Approximate values from a learned model (not calculations).

[ML-DFT-HSE06] Ba₇Zr(BO₃)₆ [R3̄, #148], Si dopant on a B site (remark: further charges may be stable): ε(0/-) − Ev = 4.47 eV